Values estimated by a neural network for real and hypothetical materials (not first-principles results):

formula	symmetry	system	functional	remark	ionisation energy [eV]
NaLaO4	I4_1/a	(0 0 1) slab	ML-DFT (r2SCAN)	-	5.02
scheelite-type HfGeO4	-	(0 0 1) slab	ML-DFT (r2SCAN)	-	7.89
W2O5	P2_1	(0 0 1) slab	ML-DFT (r2SCAN)	-	5.67
TlPt2O3	P-3m1	(0001) slab	ML-r2SCAN+rVV10	-	4.44
LiInSeS	I212121	(211) surface	ML-r2SCAN+rVV10	-	6.00
Y3ScV2GaBiO14	P2/m	(0 0 1) slab	ML-DFT (PBEsol)	-	6.59
ZrMo2O8	C2/m	(0 1 0) slab	ML-DFT (r2SCAN)	-	8.64
KDyTe2	R-3m	(0001) surface	ML-r2SCAN+rVV10	4f levels left out	1.99
Na2FePtSe4	P-3	(0001) slab	ML-DFT (r2SCAN)	-	3.43
AgBiP2Se6	R3	(21-31) surface	ML-DFT (r2SCAN)	-	5.60
SrSb2Te4	R-3m	(0001) slab	ML-r2SCAN+rVV10	-	5.40
NaAl(NbO4)F	C2/c	(1 0 0) slab	ML-r2SCAN+rVV10	-	7.03
Ra2Mg2GeWO9	P3	(10-12) slab	ML-DFT (PBEsol)	-	5.24
NaBaP	P6_3/mmc	(0001) slab	ML-r2SCAN+rVV10	-	2.31
(NO)(BF4)	P2_12_12_1	(1 0 0) slab	ML-r2SCAN+D3	-	9.51
NdAcAl2O6	P4/mmm	(1 1 0) slab	ML-DFT (r2SCAN)	4f levels left out	6.41
Rb2LiAlF6	P-1	(0 1 -1) slab	ML-DFT (r2SCAN)	-	7.44
KTh2Hf6N11	P4bm	(1 1 0) slab	ML-DFT (r2SCAN)	-	3.62
BiO2	P4_1	(1 1 2) slab	ML-r2SCAN+rVV10	-	6.13
BiSbS3	C2/m	(0 0 1) slab	ML-DFT (r2SCAN)	-	6.13
Sb2Te2S	Pnma	(0 1 0) slab	ML-r2SCAN+rVV10	-	4.99
Ge3As2Se3	P1	(0 1 -1) slab	ML-r2SCAN+rVV10	-	5.38
CuBe2P2N5	C222_1	(1 1 0) slab	ML-DFT (r2SCAN)	-	5.19
Zr3CO4	Pnma	(0 0 1) slab	ML-DFT (r2SCAN)	-	5.36
GaP3N6	P2_1/c	(0 0 1) slab	ML-r2SCAN+rVV10	-	6.64
BeLu2O4	I-4	(1 1 0) slab	ML-DFT (r2SCAN)	-	5.45
Fe2IrO5	Pbam	(021) surface	ML-DFT (r2SCAN)	-	5.46
SrZr(PO4)2	P-1	(0 1 -3) slab	ML-r2SCAN+rVV10	-	7.46
ordered Li2Mo0.5W0.5S4	Pnma	(0 0 1) slab	ML-r2SCAN+rVV10	-	6.24
SrAl4Se7	Pmn2_1	(1 2 0) slab	ML-DFT (r2SCAN)	-	5.62
Hg11Ga4As4Br16	C2/m	(1 0 1) slab	ML-r2SCAN+rVV10	-	6.07
ordered Na0.25Li0.75PbW2O8	P-1	(0 1 3) slab	ML-DFT (r2SCAN)	-	6.90